crystal; symmetry; case; method; result
La6Zn2O6Te2Se3; No. 119; -; ML-DFT (r2SCAN); electron effective mass 0.55 m_e
CsSn2Cl5 (102); No. 140; from the bulk band edges; ML-hybrid DFT (HSE06); VBM depth below vacuum 6.63 eV